Estimates for ideal, clean interfaces

Compound & Functional & Remark & Result \\
\hline
hexagonal AlB$_2$ (10$\bar{1}$2)/hexagonal Co (10$\bar{1}$1) interface & ML-estimated r²SCAN+rVV10 & - & interface separation energy 3.61 J/m^2 \\
tetragonal ZrAl$_3$ (001)/trigonal Pr$_2$O$_2$Se (01$\bar{1}$1) interface & ML-estimated r²SCAN+rVV10 & this method failed a lab check: work of separation & interface separation energy 1.33 J/m^2 \\
cubic PrB$_6$ (111)/tetragonal Ba$_2$SnO$_4$ (001) interface & ML-estimated r²SCAN+rVV10 & this method failed a lab check: work of separation & interface separation energy 0.75 J/m^2 \\
Au (001) deposited on VSi-terminated V$_3$Si (001) (A15 structure) & ML-estimated r²SCAN+rVV10 & this method has passed no lab check, and failed one on pairs that react & work of interfacial separation per unit area 3.33 J/m^2 \\
cubic TbAs (100)/tetragonal ZnIn$_2$Te$_4$ (001) interface & ML-estimated r²SCAN+rVV10 & this method failed a lab check: work of separation & interface separation energy 0.61 J/m^2 \\
hexagonal TaSi$_2$ (10$\bar{1}$1)/tetragonal TiGa$_3$ (101) interface & ML-estimated r²SCAN+rVV10 & - & interface separation energy 2.98 J/m^2 \\
Au (001) deposited on Si-terminated V$_3$Si (111) (A15 structure) & ML-estimated r²SCAN+rVV10 & this method has passed no lab check, and failed one on pairs that react & work of interfacial separation per unit area 3.25 J/m^2 \\
tetragonal TaMoN (001)/hexagonal Hf (10$\bar{1}$1) interface & ML-estimated r²SCAN+rVV10 & - & interface separation energy 3.28 J/m^2 \\
rhombohedral KErS$_2$ (10$\bar{1}$4)/cubic SrTiO$_3$ (110) interface & ML-estimated r²SCAN+rVV10 & - & interface separation energy 0.69 J/m^2 \\
Pb (111) deposited on Pd$_2$Si (11$\bar{2}$1) (Fe2P structure) & ML-estimated r²SCAN+rVV10 & this method has passed no lab check, and failed one on pairs that react & work of interfacial separation per unit area 1.57 J/m^2 \\
Li (110) deposited on LaGaO$_3$ (120) (orthorhombic perovskite structure) & ML-estimated r²SCAN+rVV10 & this method failed a lab check: a work of adhesion's change between two substrates & work of interfacial separation per unit area 1.69 J/m^2 \\
P63/mmc Ti(0001) on Cmcm CaTi2O4(010) & ML-estimated r²SCAN+rVV10 & - & interface separation energy 4.14 J/m^2 \\
cubic Li (110)/rhombohedral LiTaO$_3$ (11$\bar{2}$0) interface & ML-estimated r²SCAN+rVV10 & this method failed a lab check: work of separation & interface separation energy 1.69 J/m^2 \\
hexagonal ScB$_2$ (0001)/cubic LaH$_2$ (111) interface & ML-estimated r²SCAN+rVV10 & - & interface separation energy 3.55 J/m^2 \\
cubic LuPd (100)/trigonal Ta$_2$C (10$\bar{1}$0) interface & ML-estimated r²SCAN+rVV10 & - & interface separation energy 4.6 J/m^2 \\
cubic Co (111)/cubic ZnS (111)A interface & ML-estimated r²SCAN+rVV10 & this method failed a lab check: work of separation & interface separation energy 1.54 J/m^2 \\
tetragonal Ni$_3$P (100)/cubic Ag (100) interface & ML-estimated r²SCAN+rVV10 & - & interface separation energy 2.28 J/m^2 \\
tetragonal TiAl (001)/cubic BAs (111)A interface & ML-estimated r²SCAN+rVV10 & this method failed a lab check: work of separation & interface separation energy 4.11 J/m^2 \\
orthorhombic Nb$_2$C (011)/tetragonal Cu$_2$ZnGeSe$_4$ (001) interface & ML-estimated r²SCAN+rVV10 & this method failed a lab check: work of separation & interface separation energy 1.91 J/m^2 \\
I4/mmm TiAl3(101) on Pnma SrCO3(101) & ML-estimated r²SCAN+rVV10 & this method failed a lab check: work of separation & interface separation energy 0.83 J/m^2 \\
P4/mmm TiAl(110) on P63/mmc MoSe2(0001) & ML-estimated r²SCAN+rVV10 & this method failed a lab check: work of separation & interface separation energy 0.87 J/m^2 \\
cubic CuS$_2$ (110)/rhombohedral Ni$_3$Se$_2$ (10$\bar{1}$1) interface & ML-estimated r²SCAN+rVV10 & - & interface separation energy 0.9 J/m^2 \\
hexagonal Tl (10$\bar{1}$0)/orthorhombic V$_2$B$_3$ (010) interface & ML-estimated r²SCAN+rVV10 & - & interface separation energy 2.27 J/m^2 \\
I4/mcm Nb5Si3(101) on P6/mmm HfB2(11-20) & ML-estimated r²SCAN+rVV10 & - & interface separation energy 4.44 J/m^2 \\